Estimates, from a fitted model

# ML-estimated bulk modulus B [GPa]; ML-estimated point of fusion [kelvins]; ML-estimated Young's modulus [GPa]; ML-estimated coefficient of thermal conductivity [W/(m K)]; ML-estimated formation enthalpy [eV/atom]
BaCuO2 | 85 1649 100 2.77 -1.9
Sb12Ti | 46.1 769 66 3.86 -0.11
HfPd2F12 | 27.2 664 49 1.89 -2.2
P63/mmc Gd0.5Tm0.5 | 42.0 1578 64 8.9 -0.10
Ba2K2NiO2S2 | 40.3 1369 53 1.34 -1.9
TbPdBi5 | 61 901 47 10.7 -0.42
Ba3Sn2P3.96Au0.04 | 42.6 1351 59 1.20 -0.9
Ba2NiSeO6 | 92 1639 110 2.48 -2.1
LiEr2Au6F25 | 21.7 607 30 1.05 -1.9
Yb2Sc6Cr2O15 | 181 2384 220 3.87 -3.6
MnBe12 | 130 1679 280 40.5 -0.08
Er2Si3Sn2O13 | 154 1965 180 3.69 -3.0
Pc VAg7Te6 | 37.7 951 32 0.296 -0.16
Co3CuSn2 | 154 1229 180 23.4 -0.06
TmB6Pd12 | 185 1523 160 25.3 -0.42
CoHf3 | 118 1712 130 3.22 -0.28
Ba0.95Te0.05B5.9 | 148 2691 290 22.7 -0.50
Gd4Bi2O9 | 91 1808 120 1.57 -2.9
HoSb12Rh4 | 99 1326 120 3.40 -0.45
As6Se | 31.6 693 53 5.6 -0.01
CuDyO2 | 128 2109 100 5.8 -2.6
Ba3Ce3MgSe10 | 47.3 1555 59 0.86 -2.1
Co3W3N | 360 1924 370 3.38 -0.15
I4/mmm In0.2Ga0.8 | 53 385 42 51 -0.02
EuTiGe3 | 81 1505 140 7.4 -0.66
Ca2YCu3O7 | 124 1625 170 5.2 -2.2
P2BiPb4ClO10 | 57 1241 65 0.85 -1.8
Ni3PdC | 206 1378 180 21.3 -0.02
BaNdIn3S7 | 56 1401 67 0.77 -1.4
Co2O3 | 236 1777 290 17.2 -1.3
HfV2S7 | 31.5 1277 48 2.35 -1.1
YbCr2As2 | 71 1538 90 8.4 -0.64